Estimated by a model fitted to DFT

compound, theory, remark, interfacial work of separation [J/m2]
Fm3̄m ScS(100) on top of I4/m Ti₅Te₄(110), surrogate r²SCAN+rVV10, -, 0.76
P4/mmm MnIr(110) on top of I4/mcm Ta₂Si(211), surrogate r²SCAN+rVV10, -, 4.59
P6₃/mmc Hf(101̄1) on top of P4/mmm NbIr(100), surrogate r²SCAN+rVV10, -, 5.8
Im3̄m W(100) on top of Fm3̄m Mg₂Si(110), surrogate r²SCAN+rVV10, this method failed a lab check: work of separation, 2.94
P6₂22 NbGe₂(101̄0) on top of Immm K₂PtS₂(001), surrogate r²SCAN+rVV10, this method failed a lab check: work of separation, 1.03
Fm-3m PtSn2(110) on Fm-3m Al(110), surrogate r²SCAN+rVV10, -, 1.54
I4/mmm TiGa3(101) on P6/mmm ScB2(0001), surrogate r²SCAN+rVV10, -, 4.16
I4/mmm In(001) on top of P3̄m1 SrMg₂N₂(101̄1), surrogate r²SCAN+rVV10, this method failed a lab check: work of separation, 0.76
C2/m CoGe(001) on top of Pm3̄m YMg(110), surrogate r²SCAN+rVV10, -, 3.28
P4/nmm PaAs₂(001) on top of P3̄m1 Ta₂C(0001), surrogate r²SCAN+rVV10, -, 3.41
P63/mmc Nb2AlC(0001) on Fm-3m ScAs(100), surrogate r²SCAN+rVV10, -, 3.22
P4/mmm CuAu(001) on top of Fm3̄m AcH₂(111), surrogate r²SCAN+rVV10, -, 2.15
I4₁md TaP(101) on top of R3̄m Sr₂NI(101̄4), surrogate r²SCAN+rVV10, this method failed a lab check: work of separation, 1
R3̄m PtCoO₂(0001) on top of P4/mmm MnPd(110), surrogate r²SCAN+rVV10, -, 4.99
TiC(110)–Al(001) interface, surrogate r²SCAN+rVV10, "this method has passed no lab check, and failed one on pairs that react", 3.73
I4̄2d CuAlS₂(110) on top of R3̄ MnTiO₃(101̄4), surrogate r²SCAN+rVV10, -, 1.23
R-3c Ga2O3(01-12) on P63/mmc MoS2(0001), surrogate r²SCAN+rVV10, -, 0.45
Fm3̄m Ir(100) on top of I4/mcm Cr₅B₃(101), surrogate r²SCAN+rVV10, -, 6.32
N-terminated Ti₃AlN(001)–Ce(111) interface, surrogate r²SCAN+rVV10, "this method has passed no lab check, and failed one on pairs that react", 2.48
Pnma Co₂Si(101) on top of P4₂/mnm Ti₂N(110), surrogate r²SCAN+rVV10, -, 5.17
Ti₂N(101)–Au(111) interface, surrogate r²SCAN+rVV10, "this method has passed no lab check, and failed one on pairs that react", 3.04
I4/mcm Co₂B(110) on top of Im3̄m W(110), surrogate r²SCAN+rVV10, -, 5.53
Fm3̄m Cu(100) on top of Fm3̄m KCl(110), surrogate r²SCAN+rVV10, this method failed a lab check: work of separation, 0.46
P2₁3 CoSi(110) on top of P2₁/m HfSe₃(001), surrogate r²SCAN+rVV10, this method failed a lab check: work of separation, 0.72
N-terminated tungsten carbide-type TaN(0001)–Re(0001) interface, surrogate r²SCAN+rVV10, "this method has passed no lab check, and failed one on pairs that react", 4.56
P6/mmm LaGa₂(101̄2) on top of Fm3̄m Au(110), surrogate r²SCAN+rVV10, -, 2.77
CaO(110)–Na(110) interface, surrogate r²SCAN+rVV10, this method failed a lab check: a work of adhesion's change between two substrates, 0.84
Pm-3m MgPd(100) on P63/mmc Li3As(0001), surrogate r²SCAN+rVV10, this method failed a lab check: work of separation, 1.56
Fm3̄m Cu(111) on top of Fm3̄m CdF₂(110), surrogate r²SCAN+rVV10, this method failed a lab check: work of separation, 1.01
P4₂/mnm CoGa₃(100) on top of P4₂/ncm AuI(001), surrogate r²SCAN+rVV10, this method failed a lab check: work of separation, 0.57
P4/mmm PdHg(111) on top of R3̄m Bi₂Te₃(0001), surrogate r²SCAN+rVV10, this method failed a lab check: work of separation, 0.94
P6₃/mmc Hf(101̄0) on top of C2/c BiVO₄(010), surrogate r²SCAN+rVV10, this method failed a lab check: work of separation, 3.22